2L-MgCl2O6 was studied in ML-r2SCAN+rVV10 (remark: this method failed a lab check), where its work of adhesion equals 0.293 J/m2.